Approximate values: calculated results with some random noise added.

Note that the approximate HSE06 conduction band offset of In₀.₅Ga₀.₅P with respect to GaAs for the In₀.₅Ga₀.₅P/GaAs(001) interface is about 0.14 eV.
As for the complex formed by Ca substituting for Ga and N substituting for O in beta-Ga₂O₃, the binding energy for neutral defects (positive if bound) with approximate HSE06 comes out at 1.0 eV.
When K hopping between interstitial positions in zincblende BN (#216, q = +1) is treated with approximate HSE06, the migration barrier for 3D percolation is 1.5 eV.
With exchange and correlation described by approximate HSE06, the binding energy for neutral defects (positive if bound) for the complex formed by S substituting for C and an interstitial N atom in 4H-SiC (remark: N_i can rearrange into a lower defect) is 1.21 eV.
Note that the approximate HSE06 binding energy for neutral defects (positive if bound) for the complex formed by Mg substituting for B and an interstitial H atom in h-BN (#194) is about 5.38 eV.
Entry for the complex formed by La substituting for Zr and Mg substituting for Zr in monoclinic ZrO₂ (#14) (remark: the host may rearrange around La_Zr–Mg_Zr(0)): approximate HSE06 binding energy for neutral defects (positive if bound) = about 1.15 eV.
The work per unit area to separate the interface into two free surfaces for a TaN(101̄0) [P6̄2m]/rhombohedral Ga₂O₃(0001) stack (remark: this method failed a lab check: work of separation), according to approximate r²SCAN+rVV10, is about 2.58 J/m2.
Note that the approximate HSE06 segregation energy relative to bulk germanium for N substituting for Ge or Si at the interface between Si₀.₅Ge₀.₅ and the Ge(001) substrate (1.55 x 10^14 cm^-2) (remark: another sort of site lies lower; the alloy is an ordered stand-in) is -0.45 eV.
Approximate r2SCAN | the complex formed by S substituting for N and an interstitial H atom in GaN | binding energy for (S_N–Hᵢ)⁰ from S_N⁺ + Hᵢ⁻ (positive if bound) | 0.87 eV
The table lists the approximate r2SCAN free energy of solute segregation to grain boundaries for the Au host with Ir solute at T = 700 K as -0.31 eV.
In approximate r2SCAN, the binding energy for (C_Si–Cᵢ)⁰ from C_Si⁰ + Cᵢ⁰ (positive if bound) associated with the complex formed by a C-on-Si antisite defect and a C interstitial in 4H-SiC (#186) is about 3.3 eV.
